Machine-learning estimates, not calculations

{"formula": "Mg₂Sn(110) covered by Ru₅Si₃(110)", "xc": "ML-r²SCAN+rVV10", "remark": "this method failed a lab check: work of separation", "work of separation [J/m²]": 2.7}
{"formula": "wurtzite CuI(112̄0) covered by TiW(100) [bcc (100)]", "xc": "ML-r²SCAN+rVV10", "remark": "this method failed a lab check: work of separation", "work of separation [J/m²]": 1.8}
{"formula": "Pm-3m TmTl(100) on I4/mcm W2B(001)", "xc": "ML-r²SCAN+rVV10", "work of separation [J/m²]": 3.6}
{"formula": "PbZrO₃(001) covered by Ba₂Nb₅O₉(001)", "xc": "ML-r²SCAN+rVV10", "remark": "this method failed a lab check: work of separation", "work of separation [J/m²]": 2.6}
{"formula": "Y(0001) on top of LaScO₃(100) (orthorhombic perovskite type)", "xc": "ML-r²SCAN+rVV10", "remark": "this method failed a lab check: a work of adhesion's change between two substrates", "work of separation [J/m²]": 2}
{"formula": "P63/m Nb3Se4(10-10) on Pm-3m LaCd(110)", "xc": "ML-r²SCAN+rVV10", "work of separation [J/m²]": 1.6}
{"formula": "rhombohedral Al₂O₃(0001) covered by AuI(001)", "xc": "ML-r²SCAN+rVV10", "work of separation [J/m²]": 0.4}
{"formula": "R-3c Ni3C(10-14) on Fm-3m Rb2Se(110)", "xc": "ML-r²SCAN+rVV10", "remark": "this method failed a lab check: work of separation", "work of separation [J/m²]": 1.1}
{"formula": "Pbcn Mo2C(101) on Fm-3m Pt(110)", "xc": "ML-r²SCAN+rVV10", "work of separation [J/m²]": 5}
{"formula": "SrCaSn(001) covered by NbAu₂(112̄0)", "xc": "ML-r²SCAN+rVV10", "remark": "this method failed a lab check: work of separation", "work of separation [J/m²]": 2}
{"formula": "Mo₅Si₃(101) covered by TiGa₃(101)", "xc": "ML-r²SCAN+rVV10", "work of separation [J/m²]": 3.8}
{"formula": "Fe₄N(111) covered by ZrGe₂(010)", "xc": "ML-r²SCAN+rVV10", "work of separation [J/m²]": 3.8}
{"formula": "CaWO₄(001) covered by LaZn(110)", "xc": "ML-r²SCAN+rVV10", "remark": "this method failed a lab check: work of separation", "work of separation [J/m²]": 1.1}
{"formula": "Mo₂B(211) covered by TiN(100)", "xc": "ML-r²SCAN+rVV10", "work of separation [J/m²]": 2.5}
{"formula": "TaB(010) covered by Pd₂Si(0001)", "xc": "ML-r²SCAN+rVV10", "work of separation [J/m²]": 4.6}
{"formula": "P4/mmm TiAl(001) on Pm-3m ZrRu(100)", "xc": "ML-r²SCAN+rVV10", "work of separation [J/m²]": 5.3}